| crystal | symmetry | method | energy change on hydrogen adsorption using the HSE06 hybrid functional with Grimme's D4 dispersion [eV] |
|---|---|---|---|
| (0001)-oriented ZnS surface | P-3m1 | an ML model of the study of adsorption in HSE06+D4 (starting from r2SCAN's structures) | 2.01 |